Neural-network predictions for known or invented materials:

Calculations on the Ag2HfS3 (100) surface (space group C2/m, #12) (from the bulk band edges) with ML-r²SCAN+rVV10 yield an ionization potential of 5.4 eV.